Machine-learning estimates, not calculations

At the ML-r²SCAN+rVV10 level, Fm-3m Au(111) on R-3m Bi3Se4(0001) shows a W_sep of 0.69 J m-2.
At the ML-r²SCAN+rVV10 level, TiB (001) deposited on RuB2 (100) shows a W_sep of 4.41 J m-2.
At the ML-r²SCAN+rVV10 level, AgAlTe2 (110) deposited on As2Se3 (010) shows a W_sep of 0.32 J m-2.
According to ML-r²SCAN+rVV10, MoC (11-20) deposited on Ga (100) has a W_sep of 2.8 J m-2.
At the ML-r²SCAN+rVV10 level, TaAs (103) deposited on Bi3Se4 (0001) shows a W_sep of 0.71 J m-2.
According to ML-r²SCAN+rVV10, Sc2C (01-11) deposited on cubic CdSe (110) (remark: this method failed a lab check: work of separation) has a W_sep of 1.76 J m-2.
According to ML-r²SCAN+rVV10, WSi2 (001) deposited on Rb2SnCl6 (100) (remark: this method failed a lab check: work of separation) has a W_sep of 0.29 J m-2.
According to ML-r²SCAN+rVV10, Ti3Ge (110) deposited on Pb (100) has a W_sep of 1.78 J m-2.
At the ML-r²SCAN+rVV10 level, cubic La (100) deposited on TiRe (100) shows a W_sep of 3.68 J m-2.
At the ML-r²SCAN+rVV10 level, Pm-3m VRh3(100) on Fm-3m BaO(100) (remark: this method failed a lab check: work of separation) shows a W_sep of 2.12 J m-2.
At the ML-r²SCAN+rVV10 level, CaSnF6 (01-12) deposited on Bi2Al4O9 (010) shows a W_sep of 0.22 J m-2.
At the ML-r²SCAN+rVV10 level, LaS (100) deposited on RbO (001) (remark: this method failed a lab check: work of separation) shows a W_sep of 0.21 J m-2.